A fitted model's guesses for real and hypothetical materials (not first-principles results)

[ML-r2SCAN] Co2CuIrTe6 (No. 162): interband contribution to ε2 at 1 eV = 25.7
[ML-r2SCAN+rVV10] B14Br2H16MnO6 (No. 14): bulk modulus −V(∂P/∂V) = 14 GPa
[ML-r2SCAN] Be2I3Mg2Ni3 (No. 51): elastic stiffness constant C44 = 10.5 GPa
[ML-r2SCAN] Zn3Fe2Rh3 (C2): Debye temperature θD = 371 K